tetragonal SrLi₂La₂Al₉ [#123]; ML-r2SCAN; elastic shear modulus 44.1 GPa
orthorhombic Ni₅Al₆ [#71], (100) face; ML-r2SCAN; *NH₃ adsorption energy ΔE from r2SCAN -0.91 eV
KGdNiO3 [Cmcm]; ML-r²SCAN+U; formation enthalpy -2.26 eV/atom
amorphous Ge₂₄Te₃₂S₄₄ (at.%); ML-r²SCAN+rVV10 (remark: a learned potential made the glass); Young's modulus 16.9 GPa
ZrRh5Al4 [P4/mmm]; ML-r2SCAN; bulk modulus B0 205 GPa
HfVS3 [C2/m], V migration by the interstitial mechanism, charge: 2, path: the easiest; ML-r²SCAN on a learned potential's paths; migration barrier 1.36 eV
monoclinic ZnSnGe₂O₆ [#15], calculated at 300 K; ML-r2SCAN; isotopically pure lattice thermal conductivity 1.44 W m⁻¹ K⁻¹
SiGe (68.75% Ge)/SiGe (21.875% Ge) on a (001) Ge substrate; ML-HSE06 + spin-orbit coupling (remark: this method failed a lab check); valence-band edge of Si₀.₃₁₂₅Ge₀.₆₈₇₅ above that of Si₀.₇₈₁₂₅Ge₀.₂₁₈₇₅ 0.23 eV